| Compound | Symmetry | System | Method | Remark | Result |
|---|---|---|---|---|---|
| crystalline Ir3NbN4/a-Al2O3 gate stack | - | - | ML-r2SCAN | a learned potential made the glass | unrelaxed work of separation 1.42 J/m² |
| Na2MgV2O7 | C2/c | (102) slab | ML-r2SCAN+U | - | ionization energy 6.87 eV |
| TaNb12Se3 | Pmmm | (102) surface | ML-r2SCAN | - | work function 3.74 eV |
| a-As4Se80Te16 | - | - | ML-r2SCAN+rVV10 | a learned potential made the glass | formation energy 0.10 eV/atom |
| GaAs0.125Sb0.875/In0.625Al0.375As0.75P0.25 on AlAs0.25Sb0.75(001) | - | - | ML-HSE06 + spin-orbit coupling | this method failed a lab check | hole barrier from the first layer into the second 0.73 eV |
| ordered Sn0.5Ge0.5S2 | I4/mcm | for T = 300 K | ML-r2SCAN+rVV10 | - | isotopically pure lattice thermal conductivity 3.15 W/(m K) |
| Pm-3m SrTiO3(100) on P63/mmc MoTe2(0001), fit 2 | - | - | ML-r2SCAN+rVV10 with HSE06 band edges | - | valence offset (film less substrate) -1.55 eV |
| RuGa/Ga2AsP(001) contact | - | - | ML-r2SCAN | - | interface energy 0.84 J/m² |